Task: estimate the ML-DFT (r2SCAN) result for Mn2Ni in I4/mmm.
Answer: bulk modulus 117 GPa

Task: estimate the ML-DFT (r2SCAN) result for Ta5HfB4 in P4/m, #83.
Answer: bulk modulus 255 GPa

Q: What does ML-DFT (r2SCAN) give for ZrCd6O8 in Fm-3m, #225?
A: The bulk modulus is 134 GPa.

Q: What does ML-DFT (r2SCAN) give for Ir4SrSi2 in P4_2/mnm, #136?
A: The bulk modulus is 212 GPa.

Q: What does ML-DFT (r2SCAN) give for AuPtAgO4 in P2/m, #10?
A: The bulk modulus is 81 GPa.

Q: What does ML-DFT (r2SCAN) give for Pd7Eu3B2 in P312, #149?
A: The bulk modulus is 106 GPa.

Task: estimate the ML-DFT (r2SCAN) result for Ba4GeTa3 in Pbcm.
Answer: bulk modulus 23.6 GPa

Task: estimate the ML-DFT (r2SCAN) result for Eu3Hf6GeB2Au7 in R-3m, #166.
Answer: bulk modulus 106 GPa